Neural-network predictions for materials that may not exist:

amorphous Si0.7Zn0.3O1.7 on GaN by ML-r2SCAN with hybrid band edges (remark: a learned potential made the glass; this method failed a lab check) -> ΔE_c (insulator relative to the semiconductor) 2.64 eV
LaYO3(110) on a K2S(111) substrate by ML-r2SCAN+rVV10 (remark: this method failed a lab check) -> ideal work of separation (W_sep) 0.70 J m⁻²
Al2GeMgN4 [Pmn21] by ML-HSE06 with spin-orbit coupling where it matters, over all directions -> CBM effective mass 0.30 m_0
AuSn4(001)/ferroelectric orthorhombic HfO2(110) Schottky contact by ML-r2SCAN+rVV10 with HSE06 band edges (remark: this method failed a lab check) -> Φ_Bn 2.20 eV
EuO4V [Pba2] by an ML model of an optimally tuned hybrid with spin-orbit coupling -> predicted band gap E_g 3.75 eV
ZnS0.1875Se0.8125/GaAs on GaAs(001) by ML-HSE06 with spin–orbit coupling (remark: this method failed a lab check) -> CBO (second layer relative to the first layer) -0.12 eV
Ga12Ni5Sb2Ru5 [Pmm2] by ML-r2SCAN meta-GGA -> bulk modulus B_0 157 GPa
Ni9Sn [P4/m], (121) surface by ML-r2SCAN meta-GGA -> surface energy σ 1.80 J m⁻²
SrSn8Bi7Se16 [C2/c] by ML-HSE06 hybrid DFT -> predicted band gap E_g 0.00 eV
amorphous Pb0.37Te0.35Ge0.28O1.63 by ML-r2SCAN+rVV10 (remark: a learned potential made the glass) -> energy of formation ΔE_f -1.40 eV per atom
LiZnVO4·H2O [Pna21] by ML-r2SCAN meta-GGA -> high-frequency relative permittivity 3.07
Hf3Sn on Al2O3 by ML-r2SCAN meta-GGA (remark: a learned potential made the glass; this method failed a lab check) -> gate electrode EWF 3.79 eV
NiGe on GaN(10-10) by ML-r2SCAN meta-GGA -> interface energy per unit area 1.71 J m⁻²
Pb(001) deposited on BaWO4(001) (scheelite structure) by ML-r2SCAN+rVV10 (remark: this method failed a lab check) -> separation work 0.30 J m⁻²
Sn2Ge2Bi3As3Pt4Au4 [C2/m] by ML-r2SCAN meta-GGA -> predicted band gap E_g 0.00 eV
amorphous TiHfGeOxNy (Ti:Hf:Ge = 63:29:8, O:N = 50:50) by ML-r2SCAN meta-GGA (remark: a learned potential made the glass) -> dielectric constant κ (static) 30.0
Al3Ru on HfO2 by ML-r2SCAN meta-GGA (remark: a learned potential made the glass) -> W_sep (unrelaxed) 2.07 J m⁻²
amorphous Zn52Ge26Ga12Zr10 oxide by ML-r2SCAN meta-GGA (remark: a learned potential made the glass) -> dielectric constant κ (static) 12.5
Ir5Mo3 [Amm2] by ML-r2SCAN meta-GGA -> elastic shear modulus 192 GPa
ZrSiSe(001)/cubic CdS(110) Schottky contact by ML-r2SCAN+rVV10 with HSE06 band edges (remark: this method failed a lab check) -> Φ_Bn 0.44 eV
Hf3As2 [P4/mbm], (111) surface by ML-r2SCAN meta-GGA -> work function Φ 3.86 eV
C2MnN2O2 [C2/m], (40-1) surface by ML-r2SCAN+rVV10 -> surface energy σ 0.27 J m⁻²
junction between Sn0.125Ge0.875 and Ge0.84375Si0.15625, (001) orientation, at the in-plane lattice constant of Si0.5Ge0.5 by ML-HSE06 with spin–orbit coupling (remark: this method failed a lab check) -> VBO (first layer relative to the second layer) 0.42 eV
Pd11Sr3YZr2 [P-1] by ML-r2SCAN meta-GGA -> bulk modulus B_0 95 GPa
La3Mg on amorphous Al2O3 with 7 O/nm² between them by ML-r2SCAN meta-GGA (remark: a learned potential made the glass; this method failed a lab check) -> gate electrode EWF 3.18 eV
YSnBr5 [Immm] by ML-r2SCAN meta-GGA -> valence-band hole effective mass 0.65 m_0
amorphous Sb0.35Te0.65 by ML-HSE06 hybrid DFT (remark: a learned potential made the glass) -> predicted E_g excluding tail states 1.16 eV
GeInMoSi3 [R-3m] by ML-r2SCAN meta-GGA -> formation energy per atom 0.01 eV per atom
amorphous Ge19Al22Sb29Te30 by ML-r2SCAN meta-GGA (remark: a learned potential made the glass) -> dielectric constant κ (static) 23.3
Zr5Pb3/SiGe(110) stack by ML-r2SCAN meta-GGA -> interface energy per unit area -0.27 J m⁻²
1L-Bi2Se3 contacted by 1T-TaSe2 by ML-r2SCAN+rVV10 -> W_ad (unrelaxed) 0.26 J m⁻²
oxygen in rhodium at 400 K by ML-r2SCAN meta-GGA -> free energy of solute segregation to grain boundaries -1.22 eV